Predictions of a model fitted to DFT for real and hypothetical materials (not first-principles results)

## AuSb3(201) surface [No. 65]
ML-DFT-r2SCAN results
surface energy γ: 0.39 J/m2

## PtP2 (100) [Pa-3]/SrS (100) [Fm-3m] stack
ML-r2SCAN+rVV10 with HSE06 band edges results
valence band discontinuity ΔEv (positive if higher in PtP2): 1.11 eV

## Ir4NbIn3 [I4/mmm], (114) surface
ML-DFT-r2SCAN results
electron work function: 4.71 eV

## BeSnB2O6(01-12) surface [No. 148], from the bulk band edges
ML-DFT-r2SCAN results
valence band maximum below the vacuum level: 8.88 eV

## amorphous Si79Ti21 oxynitride with 7% N
ML-DFT-r2SCAN results
remark: a learned potential made the glass
predicted Eg including tail states: 2.70 eV

## CdF2·2H2O [No. 20]
ML-DFT-HSE06 results
predicted energy band gap: 5.60 eV

## amorphous Mg–Si–Sc–O (17.3 at.% Mg, 15.7 at.% Si, 7.3 at.% Sc and 59.7 at.% O)
an ML model of a learned potential results
density ρ: 2.89 g/cm³

## Al2GaP3 [No. 9], Ru_P
ML-r2SCAN with HSE06 band edges results
remark: further charges may be stable
(0/−1) CTL above the VBM: 1.22 eV

## amorphous Si–Mg–B–Al–O (21.2 at.% Si, 6.7 at.% Mg, 6.7 at.% B, 2.6 at.% Al and 62.9 at.% O)
ML-r2SCAN+rVV10 results
remark: a learned potential made the glass
ΔEf: -2.90 eV/atom

## ordered Al0.5Ga0.5As0.5P0.5 [No. 157]
ML-DFT-r2SCAN results
incompressibility: 81 GPa

## NaCl (110) (rock salt type) covered by Pt (001)
ML-r2SCAN+rVV10 with HSE06 band edges results
electron injection barrier: 3.14 eV

## In0.375Ga0.625As0.1875P0.8125/In0.375Al0.625As0.5625P0.4375, coherently strained to (001)-oriented In0.5Al0.5P
ML-HSE06+SOC results
remark: this method failed a lab check
valence band discontinuity ΔEv (positive if higher in In0.375Ga0.625As0.1875P0.8125): 0.12 eV

## Ti3O(0001) surface [No. 166]
ML-DFT-r2SCAN results
electron work function: 4.40 eV

## AgGaSe2O8 [No. 12]
ML-DFT-r2SCAN results
predicted energy band gap: 1.85 eV

## CaBaO3 [No. 166]
ML-DFT-r2SCAN results
static relative permittivity: 19.0

## Au3LaTe3(11-20) surface [No. 148]
ML-DFT-r2SCAN results
surface energy γ: 0.32 J/m2

## SrNb4O6 (001) [P4/mmm] on a SrAg5 (0001) [P6/mmm] substrate
ML-r2SCAN+rVV10 results
remark: this method failed a lab check
separation work: 1.20 J/m2

## amorphous Zn–K–Ge–O (24 at.% Zn, 19.4 at.% K, 7.7 at.% Ge and 49 at.% O)
ML-r2SCAN+rVV10 results
remark: a learned potential made the glass
ΔEf: -1.75 eV/atom

## InCu2RuY4 [No. 166]
ML-PBEsol+SOC results
bulk resistivity at room temperature: 37.5 micro-ohm cm

## Mo3Zn2BeMg6N12 [No. 2]
ML-DFT-r2SCAN results
predicted energy band gap: 2.46 eV

## β-(Al0.625Ga0.375)2O3/β-Al1.25In0.5Ga0.25O3, coherently strained to (001)-oriented β-Al0.5Ga1.5O3
an ML model of a dielectric-dependent hybrid+SOC results
remark: this method failed a lab check
conduction band discontinuity ΔEc (positive if higher in β-Al1.25In0.5Ga0.25O3): -0.73 eV

## Al3H5C5O [No. 6]
ML-r2SCAN+rVV10 results
conduction-band effective mass: 0.97 m0

## Nb18RbAs18Te18 [No. 139]
ML-r2SCAN+rVV10 results
incompressibility: 48.0 GPa

## Au6FeY(101) surface [No. 123]
ML-DFT-r2SCAN results
surface energy γ: 1.01 J/m2